Rough figures, taken from calculations and perturbed at random

{"compound": "HfZrO4", "space_group": "Pc", "system": "complex of interstitial O and interstitial O, an ordered alloy", "method": "approximate HSE06", "neutral binding energy [eV]": 0.47}
{"compound": "InGaZnO4", "space_group": "P2/m", "system": "Al on Zn's site next to Hf on In's site, an ordered alloy", "method": "approximate HSE06", "binding energy (positive if they attract) (between neutral defects) [eV]": -0.33}
{"compound": "wurtzite BeO", "space_group": "P63mc", "system": "complex of the O vacancy and a vacant O site", "method": "approximate HSE06", "binding energy (positive if they attract) (Fermi level at mid-gap) [eV]": 0.13}
{"compound": "hexagonal La2O3", "system": "H atom at an interstitial site beside a Si_La substitution", "method": "approximate HSE06", "complex binding energy with E_F at the host's own trapped hole's level [eV]": 0.47}
{"compound": "tetragonal SnO", "system": "interstitial H next to interstitial H", "method": "approximate HSE06", "binding energy of the complex formed via H_i(+1) + H_i(+1) → H_i–H_i(+2) [eV]": 0.14}
{"compound": "diamond", "system": "P_C substitutional defect next to a single Al atom replacing C", "method": "approximate HSE06", "position of the +2/+1 level above the VBM [eV]": 0.03}
{"compound": "Al2O3", "system": "Zn_Al–V_Al complex in the -4 charge state, corundum", "method": "approximate HSE06", "remark": "The guest and the vacancy have formal charges of one sign, so they may repel, and be kept together only by the definition", "long-range migration barrier (along [1 2 -1]) [eV]": 2.66}
{"compound": "tetragonal SrTiO3", "system": "interstitial H next to interstitial H", "method": "approximate HSE06", "remark": "sensitive to the host's soft mode; the perfect host can distort, which the reference lacks", "binding energy (attraction positive) for H_i(+1) + H_i(+1) → H_i–H_i(+2) [eV]": 0.33}
{"compound": "monoclinic ZrO2", "system": "Mg_Zr substitutional defect with a vacant O site as its nearest neighbour", "method": "approximate HSE06", "transition level above valence band (-1/-2) [eV]": 5.19}
{"compound": "2H-WSe2", "system": "Mo_W substitutional defect adjacent to a vacant Se site", "method": "approximate HSE06", "binding energy for Mo_W(0) + v_Se(-1) → Mo_W–v_Se(-1) [eV]": -0.24}
{"compound": "wurtzite GaN", "system": "Cd atom occupying a Ga site paired with F in place of one N atom", "method": "approximate HSE06", "binding energy (positive if they attract) (Cd_Ga(-1) + F_N(0) → Cd_Ga–F_N(-1)) [eV]": 0.67}
{"compound": "polar orthorhombic HfO2", "system": "Mg_Hf-Mg_Hf complex", "method": "approximate HSE06", "remark": "Mg_Hf–Mg_Hf(-4) may not be converged", "binding energy of the complex formed via Mg_Hf(-2) + Mg_Hf(-2) → Mg_Hf–Mg_Hf(-4) [eV]": -0.31}
{"compound": "wurtzite AlN", "system": "1NN complex of the N vacancy with the Ga_Al substitutional defect", "method": "approximate HSE06", "binding energy (positive if they attract) (Fermi level at mid-gap) [eV]": 0.6}
{"compound": "HfSiO4", "space_group": "I41/amd", "system": "migration of interstitial fluorine, zircon-type, charge -1", "method": "approximate HSE06", "migration energy (along [0 0 1]) [eV]": 0.56}
{"compound": "rhombohedral LaAlO3", "system": "Sr_La substitutional defect next to substitutional N on the O site", "method": "approximate HSE06", "binding energy (positive if they attract) (N_O(+4) + Sr_La(-1) → N_O–Sr_La(+3)) [eV]": 0.51}
{"compound": "alpha-quartz SiO2", "space_group": "P3221", "system": "interstitial F beside an Al atom occupying a Si site", "method": "approximate HSE06", "remark": "Al_Si–F_i(0) can rearrange into a lower defect; Al_Si–F_i can rearrange into a lower defect", "CBM-referenced depth of ε(+1/0) [eV]": 7.32}